Machine-learning estimates for real and hypothetical materials

Calculations on Ca2FeAu4Ge3 in P-4m2 with ML-r2SCAN meta-GGA yield a predicted band gap of 0.0 eV.

Calculations on SiTeO in P21/c (at 300 K) with ML-r2SCAN+rVV10 yield a k_L (no isotope scattering) of 2.4 W/(m·K).

Calculations on Zn(0001) on Al2SiO5(001) (andalusite structure) with ML-r2SCAN+rVV10 with HSE06 band edges yield a φ_Bn of 3.2 eV.

With ML-r2SCAN+rVV10 with HSE06 band edges, we obtain for the cadmium self-interstitial in CdBeO2 in I-42d, No. 122 (under the most favorable growth conditions for the defect) (remark: further charges may be stable) an energy of defect formation with the Fermi level at the gap centre of 2.9 eV.

With ML-r2SCAN+rVV10, we obtain for amorphous Ag40S41Se19 (remark: a learned potential made the glass) a Young's modulus of 33 GPa.

Calculations on fluorine substituting for sulfur in BiAs3S6 in P-1, No. 2 with ML-DD-RSH-CAM (remark: further charges may be stable) yield a charge-state transition level (+1/0) referenced to the VBM of 1.5 eV.

Calculations on a (01-18) slab of Li2Tb2Ni15 in R-3m, No. 166 with ML-r2SCAN meta-GGA yield an E_vac − E_F of 3.9 eV.

With ML-r2SCAN+rVV10, we obtain for the lithium orthoniobate (100) (I-43m)/SiC2N4(110) (Pn-3m) interface (remark: this method failed a lab check) an interface separation energy of 0.4 J/m².

With an ML model of a learned potential, we obtain for glassy La0.54Si0.46O0.883N0.565 a mass density (ρ) of 5.0 g/cm3.

Calculations on the β-AlGaO3/β-(Al0.75Ga0.25)2O3 interface, coherently strained to (010)-oriented β-Al0.75Ga1.25O3 with an ML model of a dielectric-dependent hybrid + spin-orbit coupling (remark: this method failed a lab check) yield an electron barrier from β-AlGaO3 into β-Al1.5Ga0.5O3 of 0.4 eV.

Calculations on Sr10(AsO4)6S in P-3, No. 147 with ML-r2SCAN meta-GGA yield a modulus of rigidity of 34 GPa.

Calculations on PdIn3Zn2 in P6122 with ML-r2SCAN meta-GGA yield a formation energy of -0.2 eV per atom.

Calculations on glassy (Y2O3)0.361(PbO)0.639 with ML-r2SCAN+rVV10 (remark: a learned potential made the glass) yield a mass density (ρ) of 6.7 g/cm3.

Calculations on the (11-21) surface of CsC8 in P6222 with ML-r2SCAN+rVV10 yield an E_vac − E_F of 2.7 eV.

With ML-r2SCAN meta-GGA, we obtain for LaCo3 in Pmmn a plasma frequency of 2.4 eV.

Calculations on S in W at 600 K with ML-r2SCAN meta-GGA yield a segregation free energy at grain boundaries (ΔF_seg) of -2.9 eV.

With ML-r2SCAN meta-GGA, we obtain for the scandium trialuminide/6H-SiC(0001) interface a specific interface energy γ_i of 1.6 J/m².

Calculations on glassy Si0.56Sr0.3Ti0.14O1.411N0.192 with ML-r2SCAN meta-GGA (remark: a learned potential made the glass) yield a per-atom formation energy of -2.9 eV per atom.

Calculations on TiGe in Pnma with ML-r2SCAN meta-GGA yield a bulk resistivity at room temperature of 31 uOhm cm.

Calculations on C14H12BBrF4O2 in P-1 with ML-HSE06 hybrid DFT yield an optical permittivity ε_opt of 2.7.

Calculations on a-Al2O3 covered by largely disordered strontium with ML-r2SCAN meta-GGA (remark: a learned potential made the glass; this method failed a lab check) yield a metal gate effective work function of 3.2 eV.

With ML-HSE06 hybrid DFT, we obtain for RbLuPbSe3 in P21/m, No. 11 a predicted band gap of 2.2 eV.

With ML-r2SCAN+rVV10, we obtain for amorphous Ta85Zn15 oxide (remark: a learned potential made the glass) an energy of formation ΔE_f of -2.9 eV per atom.

With ML-HSE06 + spin-orbit coupling, we obtain for the InGaAs (37.5% In)/In0.1875Al0.8125As0.75Sb0.25 interface, coherently strained to (110)-oriented GaAs (remark: this method failed a lab check) a hole barrier from In0.375Ga0.625As into In0.1875Al0.8125As0.75Sb0.25 of 0.1 eV.